Calculated results with some random noise added

{"formula": "HfO2", "sg": "Pca21", "case": "single Ti atom replacing Hf with the V_Hf defect as its nearest neighbour", "xc": "approximate HSE06", "remark": "Ti_Hf–v_Hf(-4) may not be converged; Ti_Hf–v_Hf can rearrange into a lower defect", "-2/-4 ionization level above the VBM [eV]": 1.83}